Estimates for ideal, clean interfaces

- tetragonal FePt(001) deposited on monoclinic XeF4(10-2): ML-predicted r²SCAN+rVV10 (remark: this method failed a lab check: work of separation) interface separation energy 5.09 J/m2